SbRh2 (Fd-3m) by ML-DFT-r2SCAN -> permittivity at 633 nm (ε1) -3.4
Ca₅Sr (No. 59) by ML-DFT-r2SCAN -> permittivity at 633 nm (ε1) -9.0
Ga₅IrMg₆ (No. 65) by ML-DFT-r2SCAN -> permittivity at 633 nm (ε1) -17.0
Ag₄V₃La (No. 166) by ML-DFT-r2SCAN -> permittivity at 633 nm (ε1) -3.2
Y3PdPt2Sn3 (P-62m) by ML-DFT-r2SCAN -> permittivity at 633 nm (ε1) 1.5
V₂Mo₆S (No. 12) by ML-DFT-r2SCAN -> permittivity at 633 nm (ε1) 0.3
AgAu2Sn4 (R-3m) by ML-DFT-r2SCAN -> permittivity at 633 nm (ε1) -20.9
NiGa₄Al₄Hf₂B₂ (No. 25) by ML-DFT-r2SCAN -> permittivity at 633 nm (ε1) 1.4
BaCo5As2 (Immm) by ML-DFT-r2SCAN -> permittivity at 633 nm (ε1) -3.5
Ca2YSi6 (P6/mmm) by ML-DFT-r2SCAN -> permittivity at 633 nm (ε1) -13.0
Sn₂₁Ge₃Te₁₂Se₈S₄ (No. 12) by ML-r2SCAN+rVV10 -> permittivity at 633 nm (ε1) 6.1
Y₄SrGe₅ (No. 123) by ML-DFT-r2SCAN -> permittivity at 633 nm (ε1) -1.2